Surrogate-model predictions

1. silicon, one Ag atom in place of a host Si atom adjacent to Ag on the Si sublattice: ML-predicted HSE06 Fermi-level-dependent binding energy at the valence band's top 1.47 eV